Values estimated by a neural network for real and hypothetical materials.

Crystal & Symmetry & Theory & Real part of the complex refractive index at 589 nm \\
\hline
Ca2ZnP2 & Ibam & ML-r2SCAN shifted to the HSE06 gap & 3.29 \\
Rb4NpTe2Br4Cl11 & I4/m & ML-r2SCAN+rVV10 shifted to the HSE06 gap & 2.03 \\
ordered GeSe0.5S1.5 & P2/c & ML-r2SCAN+rVV10 shifted to the HSE06 gap & 2.46 \\
NaCoGe2O6 & C2/c & ML-r2SCAN+U shifted to the HSE06 gap & 1.94 \\
SrCaCuF6 & P-31c & ML-r2SCAN shifted to the HSE06 gap & 1.41 \\
C5H7Br3N2S & P21/c & ML-r2SCAN+rVV10 shifted to the HSE06 gap & 2.07 \\
Fe5P6ReO24 & P1 & ML-r2SCAN+U shifted to the HSE06 gap & 1.90 \\
Cs2CrCl5 & P4/mmm & ML-r2SCAN+U shifted to the HSE06 gap & 1.75 \\